# ML estimates for real and hypothetical materials (not first-principles results)

## C30H24CoN4O14 (P-1, no. 2), (11-2) surface, from the bulk band edges
ML-r2SCAN results
ionization potential (IP): 5.3 eV

## GaAl3P4 (Pmc21), (110) surface, from the bulk band edges
ML-r2SCAN+rVV10 results
ionization potential (IP): 5.8 eV

## Sr4Mn4V7Ag8WO32 (P-3, no. 147), (0001) surface, from the bulk band edges
ML-r2SCAN+U results
ionization potential (IP): 4.7 eV

## CdAlSbS (Pna21), (010) surface, from the bulk band edges
ML-r2SCAN+rVV10 results
ionization potential (IP): 5.2 eV

## Li4PbCu3F12 (Im-3), (411) surface, from the bulk band edges
ML-r2SCAN results
ionization potential (IP): 6.9 eV

## Rb2ZnSnO4 (C222_1, no. 20), (001) surface, from the bulk band edges
ML-HSE06 results
ionization potential (IP): 5.8 eV

## LiNbO3 (C2/c, no. 15), (100) surface, from the bulk band edges
ML-r2SCAN results
ionization potential (IP): 6.6 eV

## Ca4B2O9 (P2_1/c, no. 14), (100) surface, from the bulk band edges
ML-HSE06 results
ionization potential (IP): 5.9 eV

## NiS6F2 (C2/m, no. 12), (11-1) surface, from the bulk band edges
ML-HSE06 results
ionization potential (IP): 6.4 eV

## Sc6WO12 (R-3), (0001) surface, from the bulk band edges
ML-r2SCAN results
ionization potential (IP): 7.0 eV

## CaAl2O4 (Pnma, no. 62), (001) surface, from the bulk band edges
ML-HSE06 results
ionization potential (IP): 7.7 eV

## Rb3VO4 (Pnma, no. 62), (011) surface, from the bulk band edges
ML-HSE06 results
ionization potential (IP): 5.4 eV

## SrAs (C2, no. 5), (001) surface, from the bulk band edges
ML-HSE06 results
ionization potential (IP): 2.5 eV

## RbK5O3 (C2/m), (310) surface, from the bulk band edges
ML-r2SCAN+rVV10 results
ionization potential (IP): 1.9 eV

## Cd3Mn2Te5 (I-4m2, no. 119), (116) surface, from the bulk band edges
ML-HSE06 results
ionization potential (IP): 6.0 eV

## Cs2LiCoO4 (Fddd, no. 70), (011) surface, from the bulk band edges
ML-HSE06 results
ionization potential (IP): 4.7 eV

## CaMgFeO4 (P-1), (10-1) surface, from the bulk band edges
ML-r2SCAN+U results
ionization potential (IP): 5.2 eV

## Pb2Os4O11 (P-1), (010) surface, from the bulk band edges
ML-r2SCAN results
ionization potential (IP): 4.9 eV

## BiGaO3 (Pnma), (100) surface, from the bulk band edges
ML-HSE06 results
ionization potential (IP): 6.7 eV

## K2PdBr6 (Fm-3m), (110) surface, from the bulk band edges
ML-r2SCAN+rVV10 results
ionization potential (IP): 6.8 eV

## KVO(PO4) (P-1, no. 2), (100) surface, from the bulk band edges
ML-r2SCAN+U results
ionization potential (IP): 5.4 eV

## BaSbS2F (P-1, no. 2), (001) surface, from the bulk band edges
ML-r2SCAN+rVV10 results
ionization potential (IP): 5.8 eV

## TiO2 (P4_2/nmc, no. 137), (100) surface, from the bulk band edges
ML-r2SCAN results
ionization potential (IP): 7.2 eV

## Ba7In2S6F8 (P2, no. 3), (001) surface, from the bulk band edges
ML-r2SCAN results
ionization potential (IP): 4.6 eV

## AgZn2AlTe4 (I-4, no. 82), (001) surface, from the bulk band edges
ML-HSE06 results
ionization potential (IP): 5.6 eV

## Sr3Sc2O6 (I4/mmm), (001) surface, from the bulk band edges
ML-HSE06 results
ionization potential (IP): 5.3 eV

## YScTl2S4 (P1, no. 1), (1-11) surface, from the bulk band edges
ML-r2SCAN+rVV10 results
ionization potential (IP): 4.8 eV

## CaSr2MgSi2O8 (P-3m1, no. 164), (11-20) surface, from the bulk band edges
ML-HSE06 results
ionization potential (IP): 7.3 eV

## CaVO3 (P2_1/m, no. 11), (11-1) surface, from the bulk band edges
ML-r2SCAN+U results
ionization potential (IP): 4.6 eV

## AuO (P2_1/c, no. 14), (111) surface, from the bulk band edges
ML-r2SCAN results
ionization potential (IP): 6.1 eV

## K3V3Fe3B2S10 (C2, no. 5), (001) surface, from the bulk band edges
ML-HSE06 results
ionization potential (IP): 3.8 eV

## Ba3Nb2O8 (R-3m, no. 166), (01-12) surface, from the bulk band edges
ML-HSE06 results
ionization potential (IP): 6.8 eV